Task: estimate the ML-r2SCAN meta-GGA result for Ba3Sr2O4Cl2 (space group I4/mmm) (T = 300 K).
Answer: monoisotopic lattice thermal conductivity 1.84 W/(m K)

Q: What does ML-r²SCAN+rVV10 give for Bi2SnCs2 (space group Ibam) (T = 300 K)?
A: The monoisotopic lattice thermal conductivity is 0.50 W/(m K).